Provenance: each value below was estimated by a machine-learned model emulating the named method, and none was calculated or measured. Some random noise has been added.

With the estimated r²SCAN functional, the bulk-to-interface transfer energy (dopant energy at the best interface site minus that in the semiconductor) for one sulfur atom in an interstitial position at the boundary between Si(110) and a film of Sn (remark: an idealized interface) works out to -2.4 eV.
Note that the estimated r²SCAN dopant segregation energy (best interface site relative to the semiconductor interior, negative if the interface is preferred) for an interstitial zinc atom at the Si(001) face beneath a layer of a-Zr₀.₇La₀.₃O₁.₈₅ (remark: an idealized interface; a learned potential made the glass) is -0.97 eV.
Method: estimated r²SCAN; property: dopant segregation energy (best interface site relative to the semiconductor interior, negative if the interface is preferred); structure: an interface between a-Nb₀.₉Ti₀.₁O₂.₄₅ and SiGe(001) containing tellurium on a host lattice site (remark: an idealized interface; a learned potential made the glass); value: -2.4 eV.
The entry for the lithium interstitial placed at the Gd₃Si₅-on-Ge(110) interface (remark: an idealized interface) records the estimated r²SCAN segregation energy (negative when the best interface site is more stable than a site inside the semiconductor) as about -0.7 eV.
Estimated r²SCAN puts the segregation energy (minimum dopant energy over interface sites minus its energy within the semiconductor) for aluminum substituting for Si at the interface of Si(111) with an overlayer of Sr (fcc) (remark: an idealized interface) at -1.7 eV.
The value we adopt for the estimated r²SCAN interface segregation energy (lowest-energy interface site minus semiconductor bulk site) of the Hf_i defect placed at the CaSi-on-Si(110) interface (remark: an idealized interface) is -0.63 eV.
Applied to an interface between Ta₂Si (CuAl2 type) and SiGe(001) containing substitutional nitrogen on the Si site (remark: an idealized interface), estimated r²SCAN gives the interfacial dopant segregation energy as -2.9 eV.
The short answer is that the estimated r²SCAN segregation energy (dopant energy at the best interface site minus that inside the semiconductor) for the a-Y₂Zr₂O₇/Si₃Ge(001) heterointerface hosting an extra iron atom between lattice sites (remark: an idealized interface; a learned potential made the glass) is -0.35 eV.
Question: For a single nitrogen atom replacing Ge at the interface between In and Ge(110) (remark: an idealized interface), what is the segregation energy (negative when the best interface site is more stable than a site inside the semiconductor) in estimated r²SCAN? Answer: -1.3 eV.
As for the carbon interstitial in the interfacial region of YRh₅/Si(110) (remark: an idealized interface), the interfacial segregation energy (energy at the preferred interface site, taking the semiconductor interior as zero) with estimated r²SCAN comes out at -2.3 eV.
The table lists the estimated r²SCAN segregation energy for one zirconium atom in an interstitial position at the junction of HfGe₂ and Ge(001) (remark: an idealized interface) as -2.5 eV.
Going by estimated r²SCAN, the interfacial dopant segregation energy for carbon at an interstitial site at the interface of SiGe(110) with an overlayer of Pt₃Si (cementite type) (remark: an idealized interface) should be -1.5 eV.
The predicted segregation energy (final minus initial energy as the dopant leaves the semiconductor interior for the best interface site) for Pd₅B₂ on Si(001) with tin on a host lattice site at the interface (remark: an idealized interface), using estimated r²SCAN, is -1.0 eV.
The segregation energy for nitrogen substituting for Si at an interface site in the Sc₅Sn₃/Si(001) stack (remark: an idealized interface), according to estimated r²SCAN, is -2.7 eV.
Going by estimated r²SCAN, the segregation energy (minimum dopant energy over interface sites minus its energy within the semiconductor) for substitutional boron on the Si site sitting between the a-Si₀.₉Ge₀.₁O₂ film and the Si(001) surface (remark: an idealized interface; a learned potential made the glass) should be about -0.6 eV.
The estimated r²SCAN prediction for the segregation energy (best interface site versus semiconductor bulk, negative values favour pile-up) of the nitrogen interstitial at the buried interface of Os-covered Si(001) (remark: an idealized interface) is -2.62 eV.
For a single silver interstitial at the Ge(001) face beneath a layer of ErGa₃ (relaxed from COD 1525486) (remark: an idealized interface), the estimated r²SCAN bulk-to-interface transfer energy (dopant energy at the best interface site minus that in the semiconductor) is -3.0 eV.
